{"formula": "GaAs0.25Sb0.75/Zn0.8125Cd0.1875S0.4375Te0.5625 heterojunction, pseudomorphic on GaAs(110)", "xc": "ML-HSE06+SOC", "remark": "this method failed a lab check", "valence-band edge of GaAs0.25Sb0.75 above that of Zn0.8125Cd0.1875S0.4375Te0.5625 [eV]": 1.19}
{"formula": "tetragonal SnAl2ZnAs4", "sg": "I-4", "xc": "ML-r²SCAN+rVV10", "E_f [eV/atom]": -0.42}